Surrogate-model predictions

crystal	theory	remark	separation work [J/m²]
Pbcn V2C (110) covered by Fm-3m LaMg3 (100)	ML-r²SCAN+rVV10	-	2.7
C2/m Al2O3 (100) covered by Cmcm YGe3 (001)	ML-r²SCAN+rVV10	this method failed a lab check: work of separation	0.5
P6_3/mmc Ta4AlC3 (0001) covered by Im-3m Fe (110)	ML-r²SCAN+rVV10	-	5.05
Pnma PtGe(011) on P212121 BaSiO3(001)	ML-r²SCAN+rVV10	this method failed a lab check: work of separation	1